Machine-learning estimates, not calculations

crystal, theory, remark, ideal work of separation [J/m2]
P63/mmc Ru(10-11) on Pm-3m YZn(110), ML-r²SCAN+rVV10, -, 3.87
lanthanum(001) on a tantalum nitride (10−10) (tungsten carbide structure) substrate, ML-r²SCAN+rVV10, "this method has passed no lab check, and failed one on pairs that react", 2.6